Learned estimates of DFT results for real and hypothetical materials.

In3Al2BiSb4 (R3m) / ML-r2SCAN+rVV10 / formation energy per atom: -0.14 eV/atom
C30H10O2N10Re12 (P-1), (001) surface / ML-r2SCAN+rVV10 / ionization potential (IP): 5.17 eV
BaZn2Se3 (Immm) / ML-r2SCAN / low-frequency dielectric constant: 22.7
Ti7H28S21O12 (P-43m, No. 215) / ML-r2SCAN+rVV10 / formation energy per atom: -1.09 eV/atom
Sn(100) on an Y2SiO5(−111) substrate / ML-r2SCAN+rVV10 with HSE06 band edges / electron barrier height: 2.92 eV
C0.761N0.239:H glass (29 at.% H, density 2.288 g/cm³) / ML-r2SCAN+rVV10 (remark: a learned potential made the glass) / ΔE_f: 0.02 eV/atom
Ni(001) on a ZnF2(110) substrate / ML-r2SCAN+rVV10 (remark: this method failed a lab check) / work of separation: 1.00 J/m^2
Ta on AlGaN2(0001) / ML-r2SCAN with HSE06 band edges (remark: this method failed a lab check) / electron barrier height: 1.23 eV
(001)-oriented RuLa3Si3 surface (Cmcm, No. 63) / ML-r2SCAN / E_vac − E_F: 2.78 eV
Si18Li13.4B10.4O58.2 glass / ML-r2SCAN+rVV10 (remark: a learned potential made the glass) / mass per unit volume: 2.23 g/cc
CaZnOS (Pnma) / ML-HSE06 / formation energy per atom: -1.95 eV/atom
ordered Ba3.5Ca0.5MnFe3O12 (Amm2, No. 38) / ML-HSE06 / predicted bandgap: 0.00 eV
HoIrSn (P-62m), Ho migration by the vacancy mechanism, path: the easiest / ML-r2SCAN on a learned potential's paths / migration energy: 2.44 eV
HfO2 with a Re3Al metal gate / ML-r2SCAN (remark: a learned potential made the glass) / ideal work of separation with unrelaxed surfaces: 2.63 J/m^2
Sr0.5Ca0.5HfO3/SrSnO3 on SrGeO3(001) / an ML model of a dielectric-dependent hybrid+SOC (remark: this method failed a lab check) / conduction band offset ΔE_c (positive if lower in Sr0.5Ca0.5HfO3): -1.89 eV
AlAs1−xSbx (x = 0.3125)–MgSe1−xTex (x = 0.1875) heterointerface on a (001) GaAs0.5Sb0.5 substrate / ML-HSE06+SOC (remark: this method failed a lab check) / conduction band offset ΔE_c (positive if lower in AlAs0.6875Sb0.3125): 0.03 eV
Sr2Be2NbBiO9 (P1), (10-1) surface / ML-r2SCAN / ionization potential (IP): 5.81 eV
TlInSe2(100) on top of TiO2(101) [I41/amd] / ML-r2SCAN+rVV10 with HSE06 band edges / valence band offset ΔE_v (positive if lower in TiO2): 2.63 eV
TiAl on top of AlN(000-1) / ML-r2SCAN with HSE06 band edges (remark: this method failed a lab check) / electron barrier height: 1.19 eV
Ag6SeOF2 (P21/c, No. 14) / ML-r2SCAN / B_0: 65 GPa
amorphous Zn37Se63 / ML-r2SCAN+rVV10 (remark: a learned potential made the glass) / mass per unit volume: 4.71 g/cc
ordered Mg0.8Cd0.2Se (Cm, No. 8) / ML-r2SCAN+rVV10 / hole effective mass: 1.27 mₑ
potassium vanadium trioxide (Pbcm, No. 57) / ML-r2SCAN / effective mass of electrons: 6.1 mₑ
Al5La10BC6 (R-3m, No. 166) / ML-r2SCAN / room-temperature resistivity: 201 μΩ·cm